Estimates, from a fitted model

For each compound: ML-estimated bulk modulus [GPa]; ML-estimated Debye temperature [kelvins]; ML-estimated formation enthalpy [eV/atom]
Si₂Ru: 200, 600, -0.50
Ti₃Si₀.₉Ge₀.₁C₂: 180, 780, -0.90
Sr3La2Ti6MoO20: 140, 500, -3.34
LiDy3Cl10: 33, 220, -2.52
Te4F3: 22, 160, -1.06
Na2ZnF4 [P21/c]: 50, 380, -2.88
H₅P₃O₁₀: 22, 370, -1.84
NdTeSi [P4/nmm, no. 129]: 62, 260, -1.17
KNi₀.₅Zn₀.₅F₃: 80, 440, -2.75
NbV₂: 180, 320, -0.09
Sr₂MgGe₂Se₀.₄₂O₆.₅₈: 80, 380, -2.65
BaAgSb₂: 44, 220, -0.64
MnSiPd [P-62m]: 120, 340, -0.51
Au0.22Pd0.78Te2: 63, 200, -0.26
Zn₂Cr₃Cd: 110, 360, 0.02
Cr1.98Se2.95Te0.05: 63, 280, -0.70